Estimates, from a fitted model

Importantly, the ML-estimated bandgap of EuLu1.92Sb0.08Se4 is 1.73 electronvolts.
Importantly, the ML-estimated bandgap of zirconium dysprosium magnesium oxide (ZrDy2MgO6) [#14] is 6.20 electronvolts.
Importantly, the ML-estimated bandgap of In0.03P1.97BS is 1.37 electronvolts.
Importantly, the ML-estimated bandgap of Cu2ZnSnTe2.5Se1.5 is 1.08 electronvolts.
Importantly, the ML-estimated bandgap of NdMg2H7Pt is 0.77 electronvolts.
Importantly, the ML-estimated bandgap of rubidium terbium iron oxide (RbTb2FeO5) is 1.40 electronvolts.
Importantly, the ML-estimated bandgap of thulium zinc oxide (TmZnO3) [#185] is 4.54 electronvolts.
Importantly, the ML-estimated bandgap of lithium potassium indium sulfide (Li0.6K0.4InS2) [#33] is 3.38 electronvolts.
Importantly, the ML-estimated bandgap of AlInO12Zn9 [#166] is 3.25 electronvolts.
Importantly, the ML-estimated bandgap of copper tin oxide (CuSnO2) is 1.82 electronvolts.
Importantly, the ML-estimated bandgap of Cu0.45Ag0.05GePb1.75S4 is 1.61 electronvolts.
Importantly, the ML-estimated bandgap of cadmium barium selenide (Cd0.98Ba0.02Se) is 1.89 electronvolts.
Importantly, the ML-estimated bandgap of Sr3V2(SnO4)4 is 2.63 electronvolts.
Importantly, the ML-estimated bandgap of zinc cadmium telluride (Zn0.92Cd0.08Te) is 2.42 electronvolts.
Importantly, the ML-estimated bandgap of In0.15Ga0.85N is 3.14 electronvolts.
Importantly, the ML-estimated bandgap of GeSe0.7S0.3 is 1.46 electronvolts.